Estimates, from a fitted model

Columns: ML-estimated Young's modulus E [GPa]; ML-estimated bulk modulus [GPa]; ML-estimated formation enthalpy [eV/atom]; ML-estimated heat conductivity [W/mK]; ML-estimated characteristic Debye temperature [K]
Be₄Co₃Re₂Pd₃ | 245 230 -0.26 20 400
ordered GeTe₀.₅S₀.₅ | 39.2 38.7 -0.24 1.0 200
Sm3NbO7 | 184 131 -3.59 1.0 430
TmMg3Al3Rh6C9 | 176 163 -0.25 13 410
Ta0.89Zr0.11B2 (space group P6/mmm) | 547 316 -0.72 68 670
BaB2H14Ni2 | 37.7 23.7 -0.18 2.8 340
Ti0.93Zr0.07N | 453 296 -1.79 50 810
Ne₀.₉₄Ca₀.₀₆ | 6.3 2.51 -1.60 4.3 120
Y6MgAl7Ni2Ge4 | 148 85 -0.76 14 400
ZrV₁.₉₅Nb₀.₀₅ | 64 128 -0.07 13 230
Ni₀.₆Pd₀.₄ | 178 182 -0.04 110 360
HfGeBr | 83 47.5 -1.03 6.4 240
Eu8In3 | 35.0 21.5 -0.44 1.2 150
Co₄Si₂Ni₂C | 227 215 -0.30 5.3 430
IrPd | 311 266 0.07 100 360
Cd₂₀Ga₂Yb | 61 54 -0.08 27 190
Zr₃AlCN | 272 168 -1.19 16 540
In₅Ni₄Pt | 147 120 -0.31 46 300
Al₀.₇₅₂In₀.₀₄₈Ir₆.₃₂W₀.₈₈ | 501 339 -0.34 36 390
Ge₀.₃₇Si₀.₃₇Ta₀.₂₁O₂ | 116 75 -2.63 4.2 450
Ga₂.₈₉₈₅In₀.₀₃Ni₂.₀₄₉₅Fe₀.₀₂₂ | 181 135 -0.41 52 390
Nd2Ni21B6 | 222 193 -0.31 23 430
Br₂Y | 30.0 21.6 -1.93 1.7 180
LaY₂NbO₇ | 187 127 -3.65 1.0 480
Ti₂Co₃O₄N (space group Fm-3m) | 221 197 -1.80 3.4 500
TlSiCu₂ | 79 87 0.09 34 210
Cu₂Ga₀.₂₃Ge₀.₇₇Se₃ (space group Imm2) | 60 54 -0.33 1.7 250
MnAlPd0.02Cu1.98 | 133 111 -0.17 53 350
Ti₀.₉₈Fe₀.₀₂Ge | 198 135 -0.67 5.1 460
Nb₆Fe₇ | 239 218 -0.11 8.0 420
Zn₈Ni₄.₉Cu₀.₁ | 150 124 -0.25 80 380
La0.8Ho2.2NbO7 (space group C2221) | 188 133 -3.65 0.9 430